Machine-learning estimates for possibly hypothetical materials (not first-principles results)

We ran ML-DFT-r2SCAN on ScNiCo2 (space group Fm-3m) and found that its spectral position of the reflectivity minimum is 440 nm. We ran ML-DFT-r2SCAN on Sr2CaPtTe (space group P-1) and found that its worst-axis ρ0λ is 108 ×10⁻¹⁶ Ω m². We ran ML-DFT-r2SCAN on Cu2ZnGeSeS3 (space group P1) and found that its polaron effective mass mp* (holes) is 0.55 m₀. When BiWSbO6 (space group Pca21) is calculated with ML-DFT-r2SCAN, the energy distance from the lowest conduction band to the next is 0.03 eV. When TiV3CoAs4Pd3 (space group Immm) is calculated with ML-DFT-r2SCAN, the ε2^inter(0.5 eV) is 48. We ran ML-r2SCAN+rVV10 on K3ScTl2Cu2Br10 (space group P1) and found that its volume is 30.7 Å³/atom. We ran ML-r2SCAN+SOC on Pb26BeS27 (space group R3m) and found that its α (VB spin splitting) is 0.3557 eV Å. When YLuIn2Cu2O8 (space group Pmn21) is calculated with ML-r2SCAN+U, the maximum spin moment within an atomic sphere is 0.67 μB. When LaInSnMg (space group Pmmm) is calculated with ML-DFT-r2SCAN, the N(EF) is 0.458 per eV per atom. When TiRuZrCo (space group F-43m) is calculated with ML-DFT-r2SCAN, the luminous transmittance of a 10 nm thick film is 18.2 %. We ran ML-r2SCAN+rVV10 on a RuAl(110) coating on Sc2O3(110) (bixbyite structure) and found that its metal–substrate distance is 1.89 angstrom. When MgCoF4 (space group I-42m) is calculated with ML-PBEsol+U, the intensity of the strongest IR band is 598 km/mol.